Estimates, from a fitted model

Columns: ML-estimated volume per atom [Å³]; ML-estimated melting temperature T_m [K]
ZnMgH4Br4O10, 13.62, 570
Ba₀.₉Eu₀.₁S, 31.7, 2000
Zn₀.₂₈Mn₂.₇₂O₄, 10.66, 1700
RbLuTe₂, 35.7, 1600
KErI₄, 42.5, 890
RbPt₂, 20.9, 1500
Nd₂Si₂.₅Al₀.₅O₃.₃₇N₃.₆₃, 12.84, 1900
LiHoZrO₄, 12.48, 2100
VMnSe₂O₇, 13.33, 1000
Rb₂Be₂Zn₂Pb₃O₁₁, 14.50, 1200
BaGaGeFe, 22.8, 1100
Na₂SiCd, 25.0, 870
Ag₂Pd₁₂P₇, 14.79, 1200
KBaDySe3, 30.8, 1600
SrAg₃B₅O₁₀ (P1̄), 12.17, 1100
KCo₂AuO₂, 16.49, 1300
CrCu₀.₀₄Ag₀.₉₆Se₂, 20.6, 1200
CeTl₅Zn₂N₁₂O₂₄, 13.84, 610
SmSCl, 23.9, 1400
K2Hg3Cl8, 28.5, 540
Yb₂MnTe₂S₂O₁₄, 14.04, 1100
Li₂AgP, 15.17, 1100
KTl₂AsO₄, 19.16, 940
KTbW₂O₈, 13.29, 1600